Approximate values from a learned model for real and hypothetical materials (not calculations):

Formula  Space group  System  Method  Remark  Result
Ba3CeZr2Ti2N8  Cm  -  ML-r²SCAN+rVV10  -  bulk modulus 123 GPa
glassy Sr₀.₈₅B₀.₁₅O₀.₇₁₇N₀.₂₃₉  -  -  ML-r²SCAN with HSE06's shift  a learned potential made the glass; this method failed a lab check  predicted Tauc gap 2.79 eV
TaNi7Bi2PtO18  Amm2  -  ML-r²SCAN+U  -  predicted band gap 0.00 eV
beryllium aluminum oxide BeAl₂O₄  I4̄2d, no. 122  temperature: 300  ML-r²SCAN  -  mean lattice thermal conductivity with one isotope of each element at 300 K by the Boltzmann equation in r2SCAN 42 W/(m K)
nickel(001)/indium tantalate (010) interface  -  -  ML-r²SCAN+rVV10 with HSE06 band edges  -  electron barrier 1.78 eV
Rb₂CuSn₅ intermetallic  Pnma, no. 62  -  ML-r²SCAN  -  predicted band gap 0.05 eV
amorphous SiO₂/HfO₂ gate stack with 50% Mo–50% U oxide dipole layer  -  -  ML-r²SCAN  a learned potential made the glass; this method failed a lab check; the HfO2 is largely crystalline  threshold shift -0.249 V
Mg₄Te₃Po  P4̄3m, no. 215  Mg vacancy hopping, ion charge: 2, path: the easiest  ML-r²SCAN+rVV10 on a learned potential's paths  -  migration barrier 0.69 eV
(1 0 0) Si₅Pd surface  Cmmm, no. 65  -  ML-r²SCAN  -  work function 4.72 eV
ZrGeO4  I41/a  Sb on Ge's site, in the growth that favours it most  ML-r²SCAN with HSE06 band edges  further charges may be stable  formation energy with Fermi level in mid gap 0.43 eV
La₂Sn₅ contact on silicon(100), with interfacial La  -  -  ML-r²SCAN with HSE06 band edges  this method failed a lab check  electron barrier 0.26 eV
tetragonal NbGa₃(112) covered by hexagonal niobium gallium carbide (0001)  -  -  ML-r²SCAN+rVV10  this method failed a lab check  work of separation 4.62 J/m²